Estimated by a model fitted to DFT

formula, functional, remark, interfacial work of separation [J/m^2]
Mo5Si3(100)/NbTe4(100), ML-estimated r2SCAN+rVV10, -, 2
BaZrN2(001)/As2Se3(010), ML-estimated r2SCAN+rVV10, -, 0.6
SrNbO3(010)/VFeSb(100), ML-estimated r2SCAN+rVV10, this method failed a lab check: work of separation, 2.3
LaCd(110)/BaAu2P4(001), ML-estimated r2SCAN+rVV10, this method failed a lab check: work of separation, 2.2
Ti6O(10-10)/SrCaSn(100), ML-estimated r2SCAN+rVV10, this method failed a lab check: work of separation, 1.8
TiB(101)/Ti3AlC(100), ML-estimated r2SCAN+rVV10, -, 4.4
P63/mmc Ti2AlN(0001) on Fm-3m Li3Sb(111), ML-estimated r2SCAN+rVV10, this method failed a lab check: work of separation, 1.6
P63/mmc Ru(0001) on C2/m Nb6C5(11-1), ML-estimated r2SCAN+rVV10, -, 4.1